Machine-learning estimates, not calculations

Compound & Theory & Remark & Interfacial work of separation [J/m^2] \\
\hline
P-62m TaN(11-20) on Fm-3m ScAs(100) & ML-estimated r2SCAN+rVV10 & - & 1.08 \\
cubic PrPt$_{2}$ (110) deposited on hexagonal HfB$_{2}$ (10-11) & ML-estimated r2SCAN+rVV10 & - & 3.43 \\
LiAlO$_{2}$ (100)/RuAl (110) interface & ML-estimated r2SCAN+rVV10 & this method failed a lab check: a work of adhesion's change between two substrates & 0.63 \\
Cmcm ZrSi2(010) on C2/m Al2O3(100) & ML-estimated r2SCAN+rVV10 & this method failed a lab check: work of separation & 0.95 \\
tetragonal Y$_{2}$BiO$_{2}$ (001) deposited on hexagonal TaB$_{2}$ (10-11) & ML-estimated r2SCAN+rVV10 & - & 2.4 \\
hexagonal MoN (11-20) deposited on monoclinic ZrS$_{3}$ (001) & ML-estimated r2SCAN+rVV10 & this method failed a lab check: work of separation & 1.21 \\
trigonal PtTe$_{2}$ (0001) deposited on rhombohedral Ge$_{4}$As$_{2}$Te$_{7}$ (0001) & ML-estimated r2SCAN+rVV10 & this method failed a lab check: work of separation & 0.43 \\
cubic Pt (111) deposited on cubic YIr$_{2}$ (110) & ML-estimated r2SCAN+rVV10 & - & 4.25 \\
orthorhombic CsS (011) deposited on hexagonal GaN (11-20) & ML-estimated r2SCAN+rVV10 & - & 0.51 \\
orthorhombic HfGe$_{2}$ (001) deposited on tetragonal Tb$_{2}$O$_{2}$Te (102) & ML-estimated r2SCAN+rVV10 & this method failed a lab check: work of separation & 1.28 \\
cubic Cu (100) deposited on cubic ThTe (110) & ML-estimated r2SCAN+rVV10 & - & 2.19 \\
P-3m1 MgI2(0001) on Fm-3m PbF2(111) & ML-estimated r2SCAN+rVV10 & - & 0.29 \\
monoclinic TiS$_{3}$ (001) deposited on rhombohedral NaTlO$_{2}$ (10-14) & ML-estimated r2SCAN+rVV10 & - & 0.32 \\
hexagonal Be (0001) deposited on orthorhombic Ag$_{3}$PS$_{4}$ (010) & ML-estimated r2SCAN+rVV10 & this method failed a lab check: work of separation & 0.88 \\
Cmcm TiSi2(010) on Pm-3m MgAg(100) & ML-estimated r2SCAN+rVV10 & - & 2.08 \\
cubic Ir (100) deposited on cubic ZrRu (100) & ML-estimated r2SCAN+rVV10 & - & 5.98 \\
hexagonal MoP (10-10) deposited on cubic MgSe$_{2}$ (110) & ML-estimated r2SCAN+rVV10 & this method failed a lab check: work of separation & 1.01 \\
cubic ZnS (110) deposited on orthorhombic GdGaO$_{3}$ (001) & ML-estimated r2SCAN+rVV10 & - & 1.41 \\
HfN (001)/Re (0001) interface & ML-estimated r2SCAN+rVV10 & this method has passed no lab check, and failed one on pairs that react & 3.49 \\
cubic Cs (110) deposited on monoclinic CuAl (11-2) & ML-estimated r2SCAN+rVV10 & - & 0.9 \\
hexagonal AlB$_{2}$ (10-11) deposited on rhombohedral NaRhO$_{2}$ (0001) & ML-estimated r2SCAN+rVV10 & this method failed a lab check: work of separation & 0.8 \\
Zn(0001) on Li-ended LiAlO2(101) (γ-LiAlO2 structure) & ML-estimated r2SCAN+rVV10 & this method failed a lab check: a work of adhesion's change between two substrates & 0.6 \\
Ta$_{2}$B (101)/Ga (010) interface & ML-estimated r2SCAN+rVV10 & this method has passed no lab check, and failed one on pairs that react & 3.77 \\
I4/mcm Co2B(211) on P4/mmm K2PtCl4(001) & ML-estimated r2SCAN+rVV10 & this method failed a lab check: work of separation & 0.28 \\